Machine-learning estimates for real and hypothetical materials:

[ML-r2SCAN with HSE06 band edges] BaPa3AsPb4O11 (P-421m), N on O's site, in the growth that favours it most (remark: further charges may be stable): formation energy with Fermi level in mid gap = 1.8 eV